Rough figures, taken from calculations and perturbed at random

| compound | space group | system | method | result |
|---|---|---|---|---|
| monoclinic hafnia | - | complex formed by interstitial oxygen and a silicon substitutional on hafnium (O(i)–Si(Hf)) | approximate DFT-HSE06 | pair binding energy ((Si(Hf)-O(i))^{2-} formed from Si(Hf)^{0} + O(i)^{2-}, positive means attraction) 0.43 eV |
| diamond cubic silicon | - | complex formed by a nitrogen interstitial defect and germanium at a substitutional site (N(i)–Ge(Si)) | approximate DFT-HSE06 | pair binding energy ((Ge(Si)-N(i))^{0} formed from Ge(Si)^{0} + N(i)^{0}, positive means attraction) 0.13 eV |
| 4H-SiC | P63mc | As on Si's site next to P on Si's site | approximate DFT-HSE06 | pair binding energy (EF at the CBM, positive means attraction) -0.15 eV |